1. Gd2Cu2Cd (space group P4/mbm): ML-DFT-r2SCAN bulk modulus 71 GPa
2. tetragonal Zn6IrMg2 (space group P4_2/mnm): ML-DFT-r2SCAN energy of formation -0.17 eV/atom
3. cubic PuKCs2Br6 (space group Fm-3m): ML-r2SCAN+rVV10 predicted band gap 1.14 eV
4. film of ZrIr2 on gallium phosphide (110): ML-r2SCAN with HSE06 band edges (remark: this method failed a lab check) electron barrier 1.03 eV
5. tetragonal V4RhMn2Si2 (space group I4/mmm): ML-DFT-r2SCAN shear modulus 88 GPa
6. orthorhombic IrBr2 (space group Pmn2_1): ML-DFT-r2SCAN shear modulus 8.8 GPa
7. orthorhombic Sr2CuBiSe5 (space group Cmc2_1): ML-r2SCAN+rVV10 plasma frequency 1.72 eV
8. non-crystalline germanium zinc indium oxide (Zn/(Ge+Zn+In) = 0.35, In/(Ge+Zn+In) = 0.23): ML-r2SCAN+rVV10 (remark: a learned potential made the glass) Young's modulus 86 GPa